compound  symmetry  functional  remark  predicted direct gap Eg^dir [eV]
Ca2LaMoO6  P-1  ML-r2SCAN+U  -  1.32
tetragonal CaBiO2F  P4/nmm  ML-r2SCAN+rVV10  -  2.03
orthorhombic NbW2ReS8  Cmcm  ML-HSE06+D3  -  1.42
tetragonal CdZnP4  P4_1  ML-hybrid DFT (HSE06)  -  2.28
monoclinic Dy2Al3GaSb2O14  C2/m  ML-DFT (r2SCAN)  4f levels left out  4.07
monoclinic CaSCl  P2_1/m  ML-DFT (r2SCAN)  -  2.51
rhombohedral Li3GaF6  R3  ML-hybrid DFT (HSE06)  -  9.35
trigonal Sr3Al3TaGe2O14  P321  ML-hybrid DFT (HSE06)  -  6.07
triclinic Ra2ScNpO6  P-1  ML-DFT (r2SCAN)  -  1.05
Ba2TiO(PO4)2  C2  ML-hybrid DFT (HSE06)  -  4.69
orthorhombic LiHf2N3  Immm  ML-DFT (r2SCAN)  -  1.47
triclinic CrSb2F12  P-1  ML-hybrid DFT (HSE06)  -  2.61
rhombohedral Sr2BiI  R-3m  ML-hybrid DFT (HSE06)  -  1.53
triclinic LaBi4S4ClF6  P-1  ML-DFT (r2SCAN)  -  2.23
MoSeF2  Pccn  ML-r2SCAN+U+rVV10  -  1.58
tetragonal Ba2Mg2P2S  I4/mmm  ML-hybrid DFT (HSE06)  -  1.38
trigonal NaNiAsCl6  P312  ML-hybrid DFT (HSE06)  -  3.75
trigonal Zn3ScN3  P31c  ML-DFT (r2SCAN)  -  1.25
Bi6ScTa3O18  P1  ML-hybrid DFT (HSE06)  -  4.13
monoclinic RbSbCl4  C2/m  ML-hybrid DFT (HSE06)  -  4.21
cubic PtSiO4  Fm-3m  ML-hybrid DFT (HSE06)  -  3.97
cubic SrCa3F8  Pm-3m  ML-hybrid DFT (HSE06)  -  9.18
MoSbAsSe2  Pca21  ML-HSE06+D3  -  1.29
monoclinic K2CdZn2S4  C2/m  ML-DFT (r2SCAN)  -  2.43
orthorhombic Sb2SiO4  Pmma  ML-r2SCAN+U  -  1.46
rhombohedral ZnGeS2  R-3m  ML-HSE06+D3  -  1.89
AgBiMnSO6  P21  ML-hybrid DFT (HSE06)  -  3.91
orthorhombic Ni2CdZnS4  P222_1  ML-r2SCAN+rVV10  -  0.62
Ag2PRuBr4F5  R-3m  ML-hybrid DFT (HSE06)  -  2.74
RbHf2(NO4)3  R-3c  ML-hybrid DFT (HSE06)  -  5.77
triclinic Ir9H15Br5O3  P-1  ML-r2SCAN+rVV10  -  0.89
rhombohedral CoCO3  R3c  ML-DFT (r2SCAN)  -  2.04